Surrogate-model predictions

formula  theory  remark  work of separation per unit area [J m-2]
nickel(100)/VNi3(112) interface  estimated r2SCAN+rVV10  -  4.97
Ir2Si(100)/ruthenium(10-11) interface  estimated r2SCAN+rVV10  -  4.84
YRh2(100)/Cd2GeAs4(001) interface  estimated r2SCAN+rVV10  this method failed a lab check: work of separation  2.69
chromium monoboride (111)/tin(110) interface  estimated r2SCAN+rVV10  -  2.11
scandium dodecaboride (110)/RbSmS2(10-14) interface  estimated r2SCAN+rVV10  this method failed a lab check: work of separation  1.41
iron palladium (101)/Co2FeGa(100) interface  estimated r2SCAN+rVV10  -  3.66
aluminum(100)/tetrairon nitride (110) interface  estimated r2SCAN+rVV10  -  3.76
RbPrSe2(0001)/aluminum carbide (0001) interface  estimated r2SCAN+rVV10  -  0.25
copper(111)/palladium(110) interface  estimated r2SCAN+rVV10  -  3.46
copper(II) sulfide (0001)/pentatitanium trisilicide (0001) interface  estimated r2SCAN+rVV10  -  4.05
Fd-3m HfMo2(100) on Fm-3m TbN(100)  estimated r2SCAN+rVV10  this method failed a lab check: work of separation  3.1
palladium silicide (0001)/tantalum pentoxide (100) interface  estimated r2SCAN+rVV10  this method failed a lab check: work of separation  1.03
Fd-3m YIr2(110) on Pm-3m PrHg(110)  estimated r2SCAN+rVV10  -  3.31
chromium monoboride (010)/barium hydride iodide (001) interface  estimated r2SCAN+rVV10  this method failed a lab check: work of separation  0.73
Cmcm Fe3Al2Si4(010) on Pm-3n V3Sb(110)  estimated r2SCAN+rVV10  -  5.11
Fm-3m Co2FeAl(110) on Pnma Sr3SiO(100)  estimated r2SCAN+rVV10  this method failed a lab check: work of separation  1.39